Properties predicted by machine learning (not first-principles results):

We ran ML-HSE06 + SOC on the junction between InAsP (P fraction 0.875) and AlGaAs (Al fraction 0.5625), coherently strained to (001)-oriented Zn0.875Cd0.125Se (remark: this method failed a lab check) and found that its valence band offset Ev(InAs0.125P0.875) − Ev(Al0.5625Ga0.4375As) is 0.1 eV.
We ran ML-HSE06 + SOC on AlAs/Al0.8125Ga0.1875As on GaP(110) (remark: this method failed a lab check) and found that its valence band offset Ev(AlAs) − Ev(Al0.8125Ga0.1875As) is -0.1 eV.
When the junction between ZnSeTe (Te fraction 0.5625) and AlGaSb (Al fraction 0.3125), coherently strained to (001)-oriented CdSe is calculated with ML-HSE06 + SOC (remark: this method failed a lab check), the valence band offset Ev(ZnSe0.4375Te0.5625) − Ev(Al0.3125Ga0.6875Sb) is -0.8 eV.
When In0.3125Ga0.6875P/In0.6875Al0.3125As0.75P0.25 on InP(001) is calculated with ML-HSE06 + SOC (remark: this method failed a lab check), the valence band offset Ev(In0.3125Ga0.6875P) − Ev(In0.6875Al0.3125As0.75P0.25) is 0.1 eV.
When the junction between In0.5Ga0.5As0.25P0.75 and ZnS, coherently strained to (001)-oriented CdS is calculated with ML-HSE06 + SOC (remark: this method failed a lab check), the valence band offset Ev(In0.5Ga0.5As0.25P0.75) − Ev(ZnS) is 0.8 eV.
When the junction between AlAsP (P fraction 0.625) and AlAsP (P fraction 0.875), coherently strained to (001)-oriented In0.75Al0.25As is calculated with ML-HSE06 + SOC (remark: this method failed a lab check), the valence band offset Ev(AlAs0.375P0.625) − Ev(AlAs0.125P0.875) is 0.1 eV.
When CdS0.375Se0.625/Cd0.5625Mg0.4375Se on MgS0.3125Te0.6875(001) is calculated with ML-HSE06 + SOC (remark: this method failed a lab check), the valence band offset Ev(CdS0.375Se0.625) − Ev(Cd0.5625Mg0.4375Se) is 0.2 eV.
When the junction between Ge and Si0.875Ge0.09375Sn0.03125, coherently strained to (001)-oriented Si0.75Ge0.25 is calculated with ML-HSE06 + SOC (remark: this method failed a lab check), the valence band offset Ev(Ge) − Ev(Si0.875Ge0.09375Sn0.03125) is 0.8 eV.
We ran ML-HSE06 + SOC on the junction between GeSn (Sn fraction 0.125) and SiGe (Ge fraction 0.65625), coherently strained to (001)-oriented GaAs (remark: this method failed a lab check) and found that its valence band offset Ev(Ge0.875Sn0.125) − Ev(Si0.34375Ge0.65625) is 0.5 eV.
We ran ML-HSE06 + SOC on the junction between In0.625Ga0.375As0.5625P0.4375 and GaAsSb (Sb fraction 0.9375), coherently strained to (001)-oriented InP (remark: this method failed a lab check) and found that its valence band offset Ev(In0.625Ga0.375As0.5625P0.4375) − Ev(GaAs0.0625Sb0.9375) is -0.9 eV.
When the junction between InAlAs (In fraction 0.25) and InGaP (In fraction 0.9375), coherently strained to (110)-oriented GaAs is calculated with ML-HSE06 + SOC (remark: this method failed a lab check), the valence band offset Ev(In0.25Al0.75As) − Ev(In0.9375Ga0.0625P) is 0.0 eV.
We ran ML-HSE06 + SOC on Cd0.0625Mg0.9375Se/Cd0.4375Mg0.5625Se on AlSb(001) (remark: this method failed a lab check) and found that its valence band offset Ev(Cd0.0625Mg0.9375Se) − Ev(Cd0.4375Mg0.5625Se) is -0.3 eV.
We ran ML-HSE06 + SOC on the junction between AlAsP (P fraction 0.3125) and Al0.0625Ga0.9375As0.125P0.875, coherently strained to (110)-oriented GaP (remark: this method failed a lab check) and found that its valence band offset Ev(AlAs0.6875P0.3125) − Ev(Al0.0625Ga0.9375As0.125P0.875) is -0.1 eV.
When the junction between In0.1875Al0.0625Ga0.75As and AlGaAs (Al fraction 0.9375), coherently strained to (001)-oriented GaAs is calculated with ML-HSE06 + SOC (remark: this method failed a lab check), the valence band offset Ev(In0.1875Al0.0625Ga0.75As) − Ev(Al0.9375Ga0.0625As) is 0.6 eV.
We ran ML-HSE06 + SOC on the junction between ZnMgSe (Zn fraction 0.75) and Ge, coherently strained to (001)-oriented Al0.75Ga0.25As (remark: this method failed a lab check) and found that its valence band offset Ev(Zn0.75Mg0.25Se) − Ev(Ge) is -1.7 eV.
When In0.5Ga0.5As/In0.375Al0.5Ga0.125As0.25P0.75 on ZnSe(110) is calculated with ML-HSE06 + SOC (remark: this method failed a lab check), the valence band offset Ev(In0.5Ga0.5As) − Ev(In0.375Al0.5Ga0.125As0.25P0.75) is 0.8 eV.